# Predictions of a model fitted to DFT for real and hypothetical materials

ML-r2SCAN with hybrid band edges run on a-Ge0.6Zr0.4O2–4H-SiC interface (remark: a learned potential made the glass; this method failed a lab check) finished: electron barrier = 0.50 eV
ML-r2SCAN+rVV10 run on TlRb3O4I2 [Amm2, orthorhombic] finished: estimated band gap = 2.11 eV
ML-r2SCAN meta-GGA run on Po3Te2O12 [Ia-3d, cubic], (110) face finished: surface energy = 0.89 J/m2
ML-r2SCAN with HSE06 band edges run on MoPt2Si3 on InAs(001) (remark: this method failed a lab check) finished: electron barrier = -0.35 eV
ML-r2SCAN+rVV10 run on Fm-3m Cu(100)/P-31c Ti3O(0001) interface (remark: this method failed a lab check) finished: work of separation = 4.13 J/m²
ML-r2SCAN meta-GGA run on Mn18Zn12B3N7 [P-42m, tetragonal] finished: plasma frequency = 1.90 eV
ML-PBEsol + spin-orbit coupling run on Lu2Co2Al [Immm, orthorhombic] finished: phonon-limited resistivity at 300 K = 46.2 μΩ cm
ML-r2SCAN+rVV10 with HSE06 band edges run on Fm-3m PbS(110) grown on Pnnm FeAs2(101) finished: valence offset (film less substrate) = -0.01 eV